Machine-learning estimates, not calculations

{"compound": "Fm-3m Pd(110) on P43212 Cu2S(100)", "method": "ML-estimated r²SCAN+rVV10", "remark": "this method failed a lab check: work of separation", "work of separation W_sep [J/m²]": 1.9}
{"compound": "Pbcm PbO(100) on top of I4_1/a BaWO4(101)", "method": "ML-estimated r²SCAN+rVV10", "work of separation W_sep [J/m²]": 0.4}
{"compound": "Pm-3m Ti3AlC(100) on top of Fd-3m LuIr2(100)", "method": "ML-estimated r²SCAN+rVV10", "work of separation W_sep [J/m²]": 3.9}
{"compound": "P6_3/mcm Zr5Al3C(0001) on top of P6_3/mmc LaSeF(0001)", "method": "ML-estimated r²SCAN+rVV10", "remark": "this method failed a lab check: work of separation", "work of separation W_sep [J/m²]": 1.8}
{"compound": "P63/mmc Cr2AlC(0001) on Pm-3m ScRh3(111)", "method": "ML-estimated r²SCAN+rVV10", "work of separation W_sep [J/m²]": 5.4}
{"compound": "R-3m Bi3Se4(0001) on P21/c Ag2SiS3(10-1)", "method": "ML-estimated r²SCAN+rVV10", "remark": "this method failed a lab check: work of separation", "work of separation W_sep [J/m²]": 0.2}
{"compound": "Cmcm YSi(001) on top of P6_3/mmc Mg(0001)", "method": "ML-estimated r²SCAN+rVV10", "work of separation W_sep [J/m²]": 1.4}
{"compound": "P63mc MgTe(11-20) on Fd-3m La2Sn2O7(100)", "method": "ML-estimated r²SCAN+rVV10", "work of separation W_sep [J/m²]": 1.1}
{"compound": "P63/mmc Hf(0001) on P213 PdGa(110)", "method": "ML-estimated r²SCAN+rVV10", "work of separation W_sep [J/m²]": 3.6}
{"compound": "Pnnm Pd2B(101) on top of P6_3/mmc BN(0001)", "method": "ML-estimated r²SCAN+rVV10", "remark": "this method failed a lab check: work of separation", "work of separation W_sep [J/m²]": 0.4}
{"compound": "I4_1/amd HfSiO4(100) on top of I4/mmm Dy2O2Te(101)", "method": "ML-estimated r²SCAN+rVV10", "work of separation W_sep [J/m²]": 1}
{"compound": "Pm-3n W(110) on Pna21 LiB3O5(100)", "method": "ML-estimated r²SCAN+rVV10", "remark": "this method failed a lab check: work of separation", "work of separation W_sep [J/m²]": 1.3}
{"compound": "P6_222 NbSi2(10-10) on top of Fm-3m CoSi2(110)", "method": "ML-estimated r²SCAN+rVV10", "work of separation W_sep [J/m²]": 3.3}
{"compound": "I4/mcm Ta2B(211) on top of P6_3/mmc Ru(0001)", "method": "ML-estimated r²SCAN+rVV10", "work of separation W_sep [J/m²]": 5.6}
{"compound": "P-4m2 Si3Ge(112) [diamond structure (110)] on top of Fm-3m Mg2Ge(110)", "method": "ML-estimated r²SCAN+rVV10", "work of separation W_sep [J/m²]": 1.8}
{"compound": "Pnma Cr3C2(101) on top of I-42d ZnCN2(110)", "method": "ML-estimated r²SCAN+rVV10", "remark": "this method failed a lab check: work of separation", "work of separation W_sep [J/m²]": 1.3}
{"compound": "Fm-3m Cu(111) on top of P4_2/mnm MgF2(100)", "method": "ML-estimated r²SCAN+rVV10", "remark": "this method failed a lab check: work of separation", "work of separation W_sep [J/m²]": 0.4}
{"compound": "Im-3m Ta(110) on top of Fm-3m DyH2(111)", "method": "ML-estimated r²SCAN+rVV10", "work of separation W_sep [J/m²]": 2.5}
{"compound": "Pm-3m TmIn3(110) on Pnma Pt2Ge3(100)", "method": "ML-estimated r²SCAN+rVV10", "work of separation W_sep [J/m²]": 2.5}
{"compound": "Pm-3m HfIr3(111) on Fd-3m ZnAl2O4(111)", "method": "ML-estimated r²SCAN+rVV10", "remark": "this method failed a lab check: work of separation", "work of separation W_sep [J/m²]": 3.5}
{"compound": "Pnma Ni2Ge(001) on top of Im-3m Li(110)", "method": "ML-estimated r²SCAN+rVV10", "work of separation W_sep [J/m²]": 2.4}
{"compound": "Fd-3m Ti2C(100) on top of P6/mmm BaAg5(10-10)", "method": "ML-estimated r²SCAN+rVV10", "work of separation W_sep [J/m²]": 2}
{"compound": "I4/mmm TiAl3(101) on top of I4/mcm Ta5Ge3(110)", "method": "ML-estimated r²SCAN+rVV10", "work of separation W_sep [J/m²]": 4.3}
{"compound": "Fm-3m NbN(100) on top of P-3m1 SrMg2As2(0001)", "method": "ML-estimated r²SCAN+rVV10", "remark": "this method failed a lab check: work of separation", "work of separation W_sep [J/m²]": 1.1}
{"compound": "P-62m TaN(10-10) on Fm-3m HoS(100)", "method": "ML-estimated r²SCAN+rVV10", "work of separation W_sep [J/m²]": 2.5}
{"compound": "P63/mmc Be(0001) on P42/mnm V8N(100)", "method": "ML-estimated r²SCAN+rVV10", "work of separation W_sep [J/m²]": 4.6}
{"compound": "Pm-3m TmAu(110) on top of Pnnm Ti2Se(100)", "method": "ML-estimated r²SCAN+rVV10", "work of separation W_sep [J/m²]": 2.6}
{"compound": "Pm-3m TiRu(100) on top of Fm-3m BaO(100)", "method": "ML-estimated r²SCAN+rVV10", "remark": "this method failed a lab check: work of separation", "work of separation W_sep [J/m²]": 1.4}
{"compound": "Pm-3m NbIr3(110) on top of Fm-3m NbN(100)", "method": "ML-estimated r²SCAN+rVV10", "work of separation W_sep [J/m²]": 3.6}
{"compound": "Pm-3m VIr3(111) on top of P6_3/mmc Pt2Si3(0001)", "method": "ML-estimated r²SCAN+rVV10", "work of separation W_sep [J/m²]": 3.6}
{"compound": "Pm-3m NdZn(110) on top of Pm-3m ZrIr3(100)", "method": "ML-estimated r²SCAN+rVV10", "work of separation W_sep [J/m²]": 4.1}
{"compound": "Fd-3m LaNi2(111) on top of P6/mmm TiB2(0001)", "method": "ML-estimated r²SCAN+rVV10", "work of separation W_sep [J/m²]": 4.5}